Estimates for ideal, clean interfaces

C-terminated Ti<sub>3</sub>AlC(001)/CoAl(110) interface | ML-predicted r2SCAN+rVV10 (remark: this method has passed no lab check, and failed one on pairs that react) | work of interfacial separation per unit area: 3.4 J/m²
Ir<sub>2</sub>P(110) on top of MgCu<sub>2</sub>(110) | ML-predicted r2SCAN+rVV10 | interface separation energy: 3.7 J/m²
cubic La(111) on top of AlInP<sub>2</sub>(112) [zincblende (110)] | ML-predicted r2SCAN+rVV10 (remark: this method failed a lab check: work of separation) | interface separation energy: 2.1 J/m²
Tc(10-10) on top of B<sub>6</sub>O(10-11) | ML-predicted r2SCAN+rVV10 (remark: this method failed a lab check: work of separation) | interface separation energy: 3.9 J/m²
IrSi(101) on top of ScCl<sub>3</sub>(0001) | ML-predicted r2SCAN+rVV10 (remark: this method failed a lab check: work of separation) | interface separation energy: 0.3 J/m²
Cd(0001) on CaCO3(10−14) (calcite structure) | ML-predicted r2SCAN+rVV10 (remark: this method failed a lab check: a work of adhesion's change between two substrates) | work of interfacial separation per unit area: 0.4 J/m²
ScGe<sub>2</sub>(010) on top of Nb<sub>3</sub>S<sub>4</sub>(10-10) | ML-predicted r2SCAN+rVV10 | interface separation energy: 1.7 J/m²
Pt(111) on top of LaPb<sub>3</sub>(111) | ML-predicted r2SCAN+rVV10 | interface separation energy: 3 J/m²
RuP<sub>2</sub>(010) on top of Ba<sub>2</sub>OTe(001) | ML-predicted r2SCAN+rVV10 | interface separation energy: 0.5 J/m²
V<sub>6</sub>C<sub>5</sub>(0001) on top of LaAsTe(100) | ML-predicted r2SCAN+rVV10 (remark: this method failed a lab check: work of separation) | interface separation energy: 1.4 J/m²
Nb<sub>5</sub>Si<sub>3</sub>(110) on top of Ca<sub>3</sub>BiN(100) | ML-predicted r2SCAN+rVV10 (remark: this method failed a lab check: work of separation) | interface separation energy: 1.7 J/m²
HoMg(110) on top of TiTc(100) | ML-predicted r2SCAN+rVV10 | interface separation energy: 3.6 J/m²